orthorhombic YAlZn₄ in Pmmm, #47 by ML-r²SCAN => interband ε2 at 0.5 eV 55
tetragonal Nb₅Pd₄Pt in P4/mmm, #123 by ML-r²SCAN => interband ε2 at 0.5 eV 62